Estimated by a model fitted to DFT

Formula & Theory & Remark & W$_{sep}$ [J/m²] \\
\hline
Sr(001)/tetragonal zirconia-type ZrO$_2$(001) interface & ML-predicted r2SCAN+rVV10 & this method failed a lab check: a work of adhesion's change between two substrates & 1.17 \\
tetragonal BaTiO$_3$(100) on top of CaZrO$_3$(001) & ML-predicted r2SCAN+rVV10 & - & 1.34 \\
Co$_2$MnGe(100) on top of LaAsTe(001) & ML-predicted r2SCAN+rVV10 & this method failed a lab check: work of separation & 2.32 \\
In(001) on top of SrZn$_2$As$_2$(10-11) & ML-predicted r2SCAN+rVV10 & this method failed a lab check: work of separation & 0.65 \\